Output of a DFT surrogate for materials that may not exist (not simulated directly).

ML-r2SCAN with HSE06 band edges gives the interface between Hf₂Pd and zinc oxide (101̄0) (remark: this method failed a lab check) an n-type barrier height of -0.27 eV. ML-r2SCAN with HSE06 band edges gives TiPt8 on O-terminated diamond(001) (remark: this method failed a lab check) an n-type barrier height of 3.10 eV. ML-r2SCAN with HSE06 band edges gives LaIr5 on Ge(001) (remark: this method failed a lab check) an n-type barrier height of 0.50 eV. ML-r2SCAN with HSE06 band edges predicts that the interface between HfIr₃ and gallium nitride (0001) (remark: this method failed a lab check) has an n-type barrier height of 1.14 eV. ML-r2SCAN with HSE06 band edges predicts that the interface between YRh and gallium arsenide (100) (remark: this method failed a lab check) has an n-type barrier height of 0.32 eV. ML-r2SCAN with HSE06 band edges gives the interface between Hf₃Rh₅ and zinc telluride (001) (remark: this method failed a lab check) an n-type barrier height of 1.23 eV. ML-r2SCAN with HSE06 band edges gives IrGa on ZnS(110) (remark: this method failed a lab check) an n-type barrier height of 1.52 eV. ML-r2SCAN with HSE06 band edges gives the interface between NbPtSi and silicon (110), with F segregation (remark: this method failed a lab check) an n-type barrier height of 0.54 eV.